Machine-learning estimates for real and hypothetical materials:

1. MgRuRhGe (space group F-43m): ML-r2SCAN plasma frequency 6.06 eV
2. Ta7Nb7V7As4C10 (space group P-3m1): ML-r2SCAN plasma frequency 2.95 eV
3. MgTi<sub>2</sub>Ga<sub>2</sub> (space group P4/mbm, tetragonal): ML-r2SCAN plasma frequency 1.74 eV
4. Sc<sub>3</sub>PtSe<sub>3</sub> (space group C2/m, monoclinic): ML-r2SCAN plasma frequency 2.04 eV
5. Zn<sub>6</sub>Ga<sub>8</sub>Sn (space group R-3, rhombohedral): ML-r2SCAN plasma frequency 6.42 eV
6. Mo3Co3AlSi (space group R3): ML-r2SCAN plasma frequency 1.73 eV
7. Cr<sub>2</sub>Ga<sub>6</sub>Pd (space group C2/m, monoclinic): ML-r2SCAN plasma frequency 2.92 eV
8. La<sub>3</sub>ScPt<sub>2</sub>ZnIn<sub>2</sub> (space group Amm2, orthorhombic): ML-r2SCAN plasma frequency 2.94 eV